| compound | space group | theory | remark | highest Γ-point phonon frequency [cm-1] |
|---|---|---|---|---|
| AgSnTeO6 | C2/c | ML-r2SCAN | without LO-TO splitting | 674 |
| Ni$_6$Rb$_6$Sr$_3$Zn$_{19}$ | #160 | ML-r2SCAN | without LO-TO splitting | 267 |
| BBiSe$_3$ | #11 | ML-r2SCAN+rVV10 | without LO-TO splitting | 818 |
| Ag$_2$CdGeS$_4$ | #7 | ML-r2SCAN | without LO-TO splitting | 381 |
| Ca$_2$MnO$_8$Ta$_2$ | #15 | ML-r2SCAN+U | without LO-TO splitting | 836 |
| Sn2GeS6 | P1 | ML-r2SCAN+rVV10 | without LO-TO splitting | 413 |
| F$_2$Sr | #38 | ML-r2SCAN | without LO-TO splitting | 326 |
| C16H15ClN4O2 | P-1 | ML-r2SCAN+rVV10 | without LO-TO splitting | 3237 |
| CsF$_5$Zr | #2 | ML-PBE0 | without LO-TO splitting | 606 |
| Mg4Zn8Te9SO2 | Pmc21 | ML-r2SCANh | without LO-TO splitting | 504 |
| Be3CdHg2Te6 | Cc | ML-r2SCAN+rVV10 | without LO-TO splitting | 473 |
| CuLa$_4$LiO$_8$ | #65 | ML-r2SCAN+U | without LO-TO splitting | 700 |
| BiSb$_4$Sc$_5$ | #12 | ML-r2SCAN | without LO-TO splitting | 234 |
| AgAlTe$_3$Zn | #8 | ML-r2SCAN | without LO-TO splitting | 323 |
| K$_3$O$_6$Ru$_2$ | #146 | ML-r2SCAN | without LO-TO splitting | 721 |
| FeGeO$_{11}$P$_3$ | #167 | ML-r2SCAN+U | without LO-TO splitting | 1257 |
| Ag$_2$BeGeSe$_4$ | #82 | ML-r2SCAN | without LO-TO splitting | 444 |
| Ca$_2$Ir$_3$O$_8$ | #12 | ML-PBEsol+U | without LO-TO splitting | 649 |
| MoO$_{12}$W$_2$Zn$_3$ | #40 | ML-r2SCANh | without LO-TO splitting | 1003 |
| BaLa2ZnO5 | Pnma | ML-r2SCAN | without LO-TO splitting | 585 |
| Cs4HCl2F | P2/m | ML-r2SCAN+rVV10 | without LO-TO splitting | 547 |
| B3 CaTe | - | ML-r2SCAN+rVV10 | without LO-TO splitting | 187 |
| CoGe$_2$NiO$_7$Pt | #12 | ML-r2SCAN+U | without LO-TO splitting | 781 |
| Cu$_8$Fe$_4$In$_3$Se$_{16}$Y | #2 | ML-r2SCAN | without LO-TO splitting | 262 |